Surrogate-model predictions (not first-principles results)

[ML-RPBE] La3As2Cl(010) slab (space group #71): COOH adsorption energy using the revised PBE functional of Hammer, Hansen and Nørskov = -0.91 eV
[ML-r2SCAN+rVV10 with HSE06 band edges] MgS (space group #186), germanium atom occupying a sulfur lattice site (Ge_S), under the most favorable growth conditions for the defect (remark: further charges may be stable): formation energy for E_F in the middle of the band gap = 3.24 eV
[ML-r2SCAN+rVV10] CsZnAs (space group P-6m2): shear modulus μ = 22.5 GPa
[ML-DFT (PBEsol)] BaIn2O4(311) slab (space group #227): γ_surf = 0.80 J m⁻²